Approximate values from a learned model for materials that may not exist

Pd9Cu3Zr28 [P63mc] was studied in ML-r2SCAN meta-GGA, where its stiffness coefficient c11 equals 171 GPa. AgAuGa2Te4 [I-4] was studied in ML-r²SCAN+rVV10 and r²SCAN, where its stiffness coefficient c11 equals 69 GPa. Within ML-r2SCAN meta-GGA, Al4Pt3RuY2 [P-4m2] is found to have a stiffness coefficient c11 of 181 GPa. Within ML-r2SCAN meta-GGA, Cu3Tb4O4Se4 [I-42m] is found to have a stiffness coefficient c11 of 170 GPa.